# Properties predicted by machine learning for real and hypothetical materials

With ML-r2SCAN with HSE06 band edges, we obtain for the N_Se defect in Ag2Al2Se3S in R-3, rhombohedral (in the growth that favours it most) (remark: further charges may be stable) a defect formation energy E^f for a mid-gap Fermi level of 2.27 eV.
Calculations on the Tb_Bi defect in SrBi2O4 in C2/m, monoclinic (in the growth that favours it most) with ML-r2SCAN+rVV10 with HSE06 band edges (remark: further charges may be stable) yield a defect formation energy E^f for a mid-gap Fermi level of 0.95 eV.
Calculations on the F_Te defect in CdTe2 in Pa-3, cubic (in the growth that favours it most) with ML-r2SCAN with HSE06 band edges (remark: further charges may be stable) yield a defect formation energy E^f for a mid-gap Fermi level of 0.83 eV.
With ML-r2SCAN+rVV10 with HSE06 band edges, we obtain for interstitial O in Bi2O2Se in C2/c (in the growth that favours it most) (remark: further charges may be stable) a defect formation energy E^f for a mid-gap Fermi level of 0.95 eV.
Calculations on interstitial Al in Sc2O3 in Ia-3 with an ML model of the study of a defect (r2SCAN, against HSE06's band edges) (remark: further charges may be stable) yield a defect formation energy E_f (EF at midgap, most favorable chemical potentials) of -0.82 eV.
Calculations on the Va_O defect in CdTe2O5 in P2_1/c, monoclinic (in the growth that favours it most) with ML-r2SCAN with HSE06 band edges (remark: further charges may be stable) yield a defect formation energy E^f for a mid-gap Fermi level of 1.23 eV.
With ML-r2SCAN with HSE06 band edges, we obtain for the Va_Be defect in CaBeS2 in Pmc2_1, orthorhombic (in the growth that favours it most) (remark: further charges may be stable) a defect formation energy E^f for a mid-gap Fermi level of 0.34 eV.
With ML-r2SCAN with HSE06 band edges, we obtain for the At_S defect in AgMg(SO4)2 in P-1, triclinic (in the growth that favours it most) (remark: further charges may be stable) a defect formation energy E^f for a mid-gap Fermi level of 2.73 eV.
Calculations on the Ga_Mg defect in CaMgSi2O6 in C2/c, monoclinic (in the growth that favours it most) with ML-r2SCAN with HSE06 band edges (remark: further charges may be stable) yield a defect formation energy E^f for a mid-gap Fermi level of -0.16 eV.
Calculations on the Tb_Ta defect in Li2TaNbO6 in R3, rhombohedral with an ML model of the study of a defect (r2SCAN, against HSE06's band edges) (remark: further charges may be stable) yield a defect formation energy E_f (EF at midgap, most favorable chemical potentials) of 1.92 eV.
Calculations on the H_i defect in Zn4Sb2Te3 in P-4m2, tetragonal with an ML model of the study of a defect (r2SCAN+rVV10, against HSE06's band edges) (remark: further charges may be stable) yield a defect formation energy E_f (EF at midgap, most favorable chemical potentials) of 1.55 eV.
Calculations on the F_i defect in Lu2Si2O7 in P4_32_12, tetragonal with an ML model of the study of a defect (r2SCAN, against HSE06's band edges) (remark: further charges may be stable) yield a defect formation energy E_f (EF at midgap, most favorable chemical potentials) of 1.04 eV.